Q: What does ML-r2SCAN meta-GGA give for Na3Ga(HfO3)3 (Ama2)?
A: The static k value is 17.9.